Q: What does ML-r2SCAN meta-GGA give for AlTi₄N₃ (P6₃/mmc, #194)?
A: The interband ε2 (3 eV) is 10.